BiCuP$_2$Se$_6$ [R$\bar{3}$] by ML-DFT-HSE06 => predicted band gap 1.88 eV
Al$_2$CrO$_6$ [P4$_2$/mnm] by ML-DFT-HSE06 => predicted band gap 0.90 eV